Machine-learning estimates, not calculations

Crystal & Space group & Case & Functional & Remark & Result \\
\hline
hexagonal La2O3 & P-3m1 & In_La-V_O pair & ML-estimated HSE06 & shallow levels aren't counted & transition level for +2/0 relative to the VBM 3.78 eV \\
monoclinic HfO2 & - & nearest-neighbor pair of substitutional Sc on the Hf sublattice and Cd substituting for Hf & surrogate HSE06 & shallow levels aren't counted & +2/+1 thermodynamic level (from VBM) 0.08 eV \\